ML-r²SCAN predicts that Sr10Li15Zn5In8Ga12 (Cm) has a bulk modulus B$_0$ of 38.3 GPa.

ML-r²SCAN predicts that amorphous Mg90Zr10 oxide (remark: a learned potential made the glass) has a total dielectric constant (electronic + ionic) of 11.8.